Estimates, from a fitted model

For each compound: ML-estimated melting point [K]; ML-estimated volume per atom [Å³/atom]; ML-estimated thermal conductivity [W/(m K)]; ML-estimated elastic modulus E [GPa]; ML-estimated Debye temperature [K]
Pc Nb2O13Si4 = 1600 13.7 5.1 115 511
NdGd15Pb9 = 1700 30 1.2 75 183
Pt2Pd2Ba = 1800 19.5 32 126 225
CuKI3 = 630 37 0.46 15.5 116
F6LaTl3 = 870 19.8 0.64 33.7 168
EuCs3Br6 = 930 43 0.72 14.4 106
Pb2CsI5 = 720 43 0.31 16.1 96.1
PdBi2Se3Cl = 880 25 0.61 41.5 160